Estimates for ideal, clean interfaces

compound  functional  remark  result
film of C2/m Ga₂O₃(100) on P4/nmm AcOCl(001)  ML-r2SCAN+rVV10  -  interface separation energy 0.55 J m-2
film of I4₁md NbP(001) on P4/nmm LaSF(001)  ML-r2SCAN+rVV10  this method failed a lab check: work of separation  interface separation energy 2.23 J m-2
Tl(0001) on a N-terminated Ti₃AlN(111) substrate  ML-r2SCAN+rVV10  this method has passed no lab check, and failed one on pairs that react  work of interfacial separation per unit area 1.24 J m-2
film of P3̄m1 ZrTe₂(0001) on Im3̄m Na(110)  ML-r2SCAN+rVV10  -  interface separation energy 1 J m-2
film of Pbam Y₄C₅(010) on P3̄m1 Zr₅Te₆(112̄0)  ML-r2SCAN+rVV10  -  interface separation energy 2.68 J m-2
film of P4₂/mnm GeO₂(100) on Immm Li₂PdO₂(011)  ML-r2SCAN+rVV10  -  interface separation energy 0.68 J m-2
film of P6₃/mmc Lu(101̄0) on Fm3̄m Ir(100)  ML-r2SCAN+rVV10  -  interface separation energy 5.88 J m-2
Pm-3m NiAl(110) on I-42d AgGaTe2(110)  ML-r2SCAN+rVV10  this method failed a lab check: work of separation  interface separation energy 1.21 J m-2
Pd(111) on a Si-terminated RuSi(111) substrate  ML-r2SCAN+rVV10  this method has passed no lab check, and failed one on pairs that react  work of interfacial separation per unit area 4.29 J m-2
film of Fm3̄m Au(100) on P4̄m2 InGaAs₂(100) [zincblende (110)]  ML-r2SCAN+rVV10  this method failed a lab check: work of separation  interface separation energy 1.43 J m-2
P63/mmc V2AlC(0001) on Fm-3m LiH(100)  ML-r2SCAN+rVV10  this method failed a lab check: work of separation  interface separation energy 1.61 J m-2
film of P4̄m2 AlInP₂(100) [zincblende (110)] on Fm3̄m PbTe(110)  ML-r2SCAN+rVV10  -  interface separation energy 0.48 J m-2